Rough figures, taken from calculations and perturbed at random

{"formula": "monoclinic HfO2", "case": "Ti_Hf substitutional defect and an interstitial H atom on neighbouring sites", "xc": "approximate HSE06", "-2/-3 charge-state transition energy above the VBM [eV]": 5.31}
{"formula": "4H-SiC", "sg": "P63mc", "case": "Mg at a Si site paired with an O interstitial", "xc": "approximate HSE06", "energy gain upon Mg_Si(0) + O_i(0) → Mg_Si–O_i(0) [eV]": 1.5}